Estimated by a model fitted to DFT

formula, symmetry, case, theory, remark, location of ε(0/-1) above the valence band edge [eV]
monoclinic HfO2, P21/c, Y_Hf-O_i pair, ML-estimated HSE06, shallow levels aren't counted, 1.21